Surrogate-model predictions

When hexagonal rhodium monotelluride (10-10) covered by orthorhombic CaAg(111) is calculated with ML-predicted r²SCAN+rVV10, the W_sep is 1.59 J/m2.
When orthorhombic Cu3Al(001) covered by tetragonal molybdenum disilicide (001) is calculated with ML-predicted r²SCAN+rVV10, the W_sep is 2.91 J/m2.
When tetragonal iron platinum (100) covered by cubic iridium(111) is calculated with ML-predicted r²SCAN+rVV10, the W_sep is 4.87 J/m2.
When P6/mmm LaZn5(10-10) on Pm-3m ZrRu(100) is calculated with ML-predicted r²SCAN+rVV10, the W_sep is 3.93 J/m2.
When cubic copper(100) covered by orthorhombic ZrPtGe(100) is calculated with ML-predicted r²SCAN+rVV10, the W_sep is 3.17 J/m2.
When I4/mcm Co2B(101) on Pm-3m CoAl(111) is calculated with ML-predicted r²SCAN+rVV10, the W_sep is 4.67 J/m2.
We ran ML-predicted r²SCAN+rVV10 on hexagonal cadmium sulfide (0001)A covered by hexagonal CaAgAs(10-10) and found that its W_sep is 1.28 J/m2.
When tetragonal Hf3Te2(001) covered by cubic LaRu2(100) is calculated with ML-predicted r²SCAN+rVV10, the W_sep is 1.56 J/m2.
We ran ML-predicted r²SCAN+rVV10 on hexagonal AuSn(10-11) covered by rhombohedral trinickel diselenide (01-12) and found that its W_sep is 1.09 J/m2.
We ran ML-predicted r²SCAN+rVV10 on I4/mmm TiAl3(112) on I4/mcm CoSn2(101) and found that its W_sep is 2.09 J/m2.
When Cmcm BaPd(111) on Fm-3m ThN(100) is calculated with ML-predicted r²SCAN+rVV10, the W_sep is 1.28 J/m2.
We ran ML-predicted r²SCAN+rVV10 on trigonal SrMg2Bi2(0001) covered by cubic SrMg(100) (remark: this method failed a lab check: work of separation) and found that its W_sep is 1.09 J/m2.